ML-r2SCAN+rVV10 predicts that the Sn(100)–Ni2Si(101) (Co2Si type) interface (remark: this method failed a lab check) has an ideal work of separation (W_sep) of 2.17 J m⁻².
ML-DFT-r2SCAN gives a (110)-oriented AlTi4Sc3O12F4 surface in Cm an ionisation energy of 7.41 eV.
ML-r2SCAN with HSE06's shift gives amorphous La31Si27N23Zr19 oxide (remark: a learned potential made the glass; this method failed a lab check) a predicted Tauc gap energy ET of 4.62 eV.
ML-HSE06 + spin-orbit coupling gives In0.5Ga0.5As0.9375Sb0.0625/Zn0.4375Cd0.4375Mg0.125Se on InP(001) (remark: this method failed a lab check) a VBO (first layer − the second layer) of 1.03 eV.